## Au3Co3S8 [R-3m]
ML-r²SCAN results
total magnetic moment per atom: 0.00 Bohr magnetons per atom

## tetragonal ordered LaZn2Sn0.5Ge1.5 [P-4m2, no. 115]
ML-r²SCAN results
total magnetic moment per atom: 0.00 Bohr magnetons per atom

## monoclinic ScTiIn2 [Pm, no. 6]
ML-r²SCAN results
total magnetic moment per atom: 0.00 Bohr magnetons per atom

## cubic Ga2TcOs [Fm-3m, no. 225]
ML-r²SCAN results
total magnetic moment per atom: 0.00 Bohr magnetons per atom

## monoclinic Ag3Nb4O12 [C2, no. 5]
ML-r2SCAN+U results
total magnetic moment per atom: 0.06 Bohr magnetons per atom

## triclinic Li3Ag3As2Se4S4 [P-1, no. 2]
ML-r²SCAN results
total magnetic moment per atom: 0.00 Bohr magnetons per atom

## Nd2La4Pt8(Pt2) [P-3m1]
ML-r²SCAN results
remark: 4f moments left out
total magnetic moment per atom: 0.00 Bohr magnetons per atom

## hexagonal CaAcO2 [P6_3/mmc, no. 194]
ML-r²SCAN results
total magnetic moment per atom: 0.00 Bohr magnetons per atom

## LiMgFeF6 [P42nm]
ML-r2SCAN+U results
total magnetic moment per atom: 0.00 Bohr magnetons per atom

## hexagonal Ni2Hf2S5 [P6_3/mmc, no. 194]
ML-r2SCAN+U+rVV10 results
total magnetic moment per atom: 0.00 Bohr magnetons per atom

## Y12PdN2 [I-43d]
ML-r²SCAN results
total magnetic moment per atom: 0.04 Bohr magnetons per atom

## trigonal Ba2La3Ti3TaO15 [P3c1, no. 158]
ML-HSE06 results
total magnetic moment per atom: 0.00 Bohr magnetons per atom